# Properties predicted by machine learning for known or invented materials (not calculations)

compound & symmetry & theory & bare plasma frequency ω$_{pl}$ [eV] \\
\hline
LaNiSi2 & Cmcm & ML-r²SCAN & 4.2 \\